Machine-learning estimates, not calculations

- Fm-3m Ni(100) on I41/a CaZnF4(101): ML-predicted r2SCAN+rVV10 (remark: this method failed a lab check: work of separation) work of separation 1.14 J m⁻²
- film of Be(0001) (P6_3/mmc) on YB6(111) (Pm-3m): ML-predicted r2SCAN+rVV10 work of separation 2.57 J m⁻²